Surrogate-model predictions

According to surrogate r2SCAN+rVV10, the TiN(001)/InTaO4(−111) interface (remark: this method failed a lab check: a work of adhesion's change between two substrates) has a work of interfacial separation per unit area of 1.51 J/m². At the surrogate r2SCAN+rVV10 level, hexagonal TaB2(10-11)/cubic LaZn(111) shows an interface separation energy of 2.48 J/m². According to surrogate r2SCAN+rVV10, orthorhombic FeAs2(001)/orthorhombic CaNb2O4(010) has an interface separation energy of 1.39 J/m². At the surrogate r2SCAN+rVV10 level, the Pt(001)/B-terminated ReB2(0001) interface (remark: this method has passed no lab check, and failed one on pairs that react) shows a work of interfacial separation per unit area of 3.56 J/m².